Crystal  Space group  Theory  Remark  Result
amorphous Fe$_{43}$Co$_{40}$Zr$_{15}$Ta$_2$ (at.%)  -  ML-r²SCAN  a learned potential made the glass; the modulus is about 15% above a fully relaxed glass's  Young's modulus 136 GPa
1L-MoSi$_2$N$_4$ contacted by AuIn$_2$(111)  -  ML-r2SCAN+rVV10  -  unrelaxed work of separation W$_{sep}$ 0.3 J m⁻²
Bi4 Ca1 Y7  I4mm, #107  ML-r²SCAN  -  bulk resistivity at room temperature 91 μΩ cm
CaLaAu10  P312  ML-r²SCAN  -  K$_0$ 108 GPa